Task: estimate the ML-HSE06 hybrid DFT result for C14H10N4O6 (space group P2_1/c).
Answer: estimated energy band gap 2.88 eV

Q: What does ML-HSE06 hybrid DFT give for Tl4SrMg3F12 (space group Im-3m)?
A: The estimated energy band gap is 5.38 eV.

Task: estimate the ML-HSE06 hybrid DFT result for RuIn2LiNa2O3 (space group C2/m).
Answer: estimated energy band gap 0.17 eV

Task: estimate the ML-HSE06 hybrid DFT result for CsScHf3N5 (space group R3m).
Answer: estimated energy band gap 0.00 eV